Surrogate-model predictions

Task: estimate the ML-estimated HSE06 hybrid DFT result for a F–Te defect pair (F(Si)–Te(Si)) in zinc blende SiC.
Answer: binding energy (energy cost of separating the pair) for Fermi energy at mid-gap 0.45 eV

Task: estimate the ML-estimated HSE06 hybrid DFT result for Ca on Si's site next to Fe on Si's site in alpha-quartz SiO2 (P3221) (remark: shallow levels aren't counted).
Answer: trap level Et − Ev (0/-) 2.56 eV

Task: estimate the ML-predicted HSE06 hybrid DFT result for interstitial Cr next to interstitial Li in MgO (Fm-3m).
Answer: binding energy (energy cost of separating the pair) for neutral defects 0.5 eV

Q: What does estimated HSE06 hybrid DFT give for W on In's site next to interstitial Na in bixbyite In2O3 (Ia-3) (remark: shallow levels aren't counted)?
A: The trap level Et − Ev (4+/3+) is 2.23 eV.

Task: estimate the estimated HSE06 hybrid DFT result for a Li–Zn defect pair (Li(Ti)–Zn(Ti)) in rutile (TiO₂).
Answer: binding energy (energy cost of separating the pair) for Li(Ti) (q = -1) + Zn(Ti) (q = +1) -> (Li(Ti)–Zn(Ti)) (q = 0) 0.66 eV

Task: estimate the ML-estimated HSE06 hybrid DFT result for an In–O defect pair (In(Mo)–Oᵢ) in molybdenite (MoS₂) (P6₃/mmc).
Answer: binding energy (energy cost of separating the pair) for In(Mo) (q = -1) + Oᵢ (q = 0) + h⁺ -> (In(Mo)–Oᵢ) (q = 0) 0.04 eV

Q: What does surrogate HSE06 hybrid DFT give for a Be–Hf defect pair (Be(Hf)–Hf(O)) in baddeleyite-type HfO₂ (remark: shallow levels aren't counted)?
A: The trap level Et − Ev (5+/4+) is 0.29 eV.

Task: estimate the ML-HSE06 hybrid DFT result for a complex of a Mg atom occupying a Ca lattice site and a vanadium interstitial in fluorite CaF₂.
Answer: binding energy (energy cost of separating the pair) for neutral defects 0.46 eV

Q: What does ML-estimated HSE06 hybrid DFT give for Ca on Ga's site next to Zr on Ga's site in wurtzite GaN (P63mc)?
A: The binding energy (energy cost of separating the pair) for Fermi energy at mid-gap is 0.56 eV.

Q: What does ML-predicted HSE06 hybrid DFT give for a Si–Te defect pair (Si(Zr)–Te(O)) in monoclinic HfZrO₄ (hafnium zirconium oxide) (Pc) (ordered alloy) (remark: shallow levels aren't counted)?
A: The trap level Et − Ev (6+/4+) is 0.99 eV.

Task: estimate the ML-HSE06 hybrid DFT result for a C–Re defect pair (C(P)–Re(Ga)) in 3C-GaP.
Answer: binding energy (energy cost of separating the pair) for Fermi energy at mid-gap 0.43 eV

Task: estimate the ML-HSE06 hybrid DFT result for a Ge–Ni defect pair (Ge(Ga)–Niᵢ) in beta-Ga₂O₃ (remark: shallow levels aren't counted).
Answer: trap level Et − Ev (2+/+) 2.77 eV

Task: estimate the ML-predicted HSE06 hybrid DFT result for Te on O's site next to W on Si's site in HfSiO4 (I41/amd).
Answer: binding energy (energy cost of separating the pair) for Te(O) (q = -2) + W(Si) (q = -2) -> (Te(O)–W(Si)) (q = -4) 1.24 eV

Task: estimate the ML-HSE06 hybrid DFT result for a Se–O defect pair (Se(Ge)–Oᵢ) in zinc blende SiGe (ordered alloy) (remark: shallow levels aren't counted).
Answer: trap level Et − Ev (+/0) 0.7 eV

Q: What does ML-predicted HSE06 hybrid DFT give for a Ge–Fe defect pair (Ge(Ti)–Feᵢ) in antiferrodistortive SrTiO₃ (remark: shallow levels aren't counted)?
A: The trap level Et − Ev (3+/2+) is 1.17 eV.

Q: What does ML-HSE06 hybrid DFT give for Li on Si's site next to a vacancy of O in Si2N2O (Cmc21)?
A: The binding energy (energy cost of separating the pair) for Li(Si) (q = -2) + V(O) (q = 0) -> (Li(Si)–V(O)) (q = -2) is 2.38 eV.

Q: What does ML-estimated HSE06 hybrid DFT give for Fe on Al's site next to a vacancy of O in rhombohedral LaAlO3 (R-3c) (remark: shallow levels aren't counted)?
A: The trap depth Ec − Et (0/-) is 1.23 eV.

Q: What does surrogate HSE06 hybrid DFT give for a Cr–K defect pair (Crᵢ–Kᵢ) in rutile GeO₂ (P4₂/mnm)?
A: The binding energy (energy cost of separating the pair) for Crᵢ (q = 0) + Kᵢ (q = +1) -> (Crᵢ–Kᵢ) (q = +1) is 0.43 eV.

Task: estimate the estimated HSE06 hybrid DFT result for a Sc–W defect pair (Sc(Zr)–W(Zr)) in monoclinic ZrO₂ (P2₁/c) (remark: shallow levels aren't counted).
Answer: trap level Et − Ev (0/-) 3.74 eV

Task: estimate the ML-predicted HSE06 hybrid DFT result for vacancy-assisted diffusion of substitutional N on O sites in wurtzite BeO (triply positive).
Answer: migration barrier 2.52 eV

Q: What does estimated HSE06 hybrid DFT give for a N–vacancy defect pair (N(P)–V(P)) in zinc blende InP (F4̄3m)?
A: The binding energy (energy cost of separating the pair) for N(P) (q = 0) + V(P) (q = +1) -> (N(P)–V(P)) (q = +1) is 0.14 eV.

Task: estimate the ML-predicted HSE06 hybrid DFT result for an Al–Si defect pair (Al(Sn)–Si(O)) in rutile SnO₂ (P4₂/mnm).
Answer: binding energy (energy cost of separating the pair) for Al(Sn) (q = -1) + Si(O) (q = +6) -> (Al(Sn)–Si(O)) (q = +5) 3.91 eV

Q: What does estimated HSE06 hybrid DFT give for a complex of a substitutional S atom and a vanadium interstitial in diamond-cubic Ge (Fd3̄m) (remark: shallow levels aren't counted)?
A: The trap level Et − Ev (+/0) is 0.6 eV.

Task: estimate the surrogate HSE06 hybrid DFT result for a S–Sb defect pair (S(N)–Sb(B)) in h-BN (P6₃/mmc) (remark: shallow levels aren't counted).
Answer: trap level Et − Ev (0/-) 3.85 eV

Q: What does ML-HSE06 hybrid DFT give for an In–N defect pair (In(Si)–Nᵢ) in diamond cubic Si (Fd3̄m) (remark: shallow levels aren't counted)?
A: The trap level Et − Ev (0/-) is 1.12 eV.

Q: What does ML-HSE06 hybrid DFT give for a Co–Na defect pair (Coᵢ–Naᵢ) in cubic C (Fd3̄m) (remark: shallow levels aren't counted)?
A: The trap level Et − Ev (0/-) is 5.22 eV.

Task: estimate the estimated r2SCAN meta-GGA result for interstitial W (Wᵢ) diffusion in zinc blende ZnS (doubly positive).
Answer: migration barrier 1.21 eV

Task: estimate the ML-estimated HSE06 hybrid DFT result for a Fe–vacancy defect pair (Fe(Al)–V(Al)) in α-Al₂O₃ (R3̄c).
Answer: binding energy (energy cost of separating the pair) for Fe(Al) (q = 0) + V(Al) (q = -3) -> (Fe(Al)–V(Al)) (q = -3) 0.39 eV

Q: What does ML-estimated HSE06 hybrid DFT give for a Cl–Li defect pair (Cl(As)–Li(Ga)) in cubic GaAs?
A: The binding energy (energy cost of separating the pair) for Cl(As) (q = +2) + Li(Ga) (q = -2) -> (Cl(As)–Li(Ga)) (q = 0) is 2.01 eV.

Q: What does surrogate HSE06 hybrid DFT give for a P–Li defect pair (P(N)–Liᵢ) in w-AlN?
A: The binding energy (energy cost of separating the pair) for neutral defects is 0.18 eV.

Task: estimate the ML-estimated HSE06 hybrid DFT result for a Li–Si defect pair (Li(Ga)–Si(In)) in CuAu-type InGaAs₂ (ordered alloy).
Answer: binding energy (energy cost of separating the pair) for Fermi energy at the conduction band edge 0.65 eV

Task: estimate the ML-estimated HSE06 hybrid DFT result for interstitial Ga (Gaᵢ) diffusion in wurtzite ZnO (singly positive).
Answer: migration barrier 0.83 eV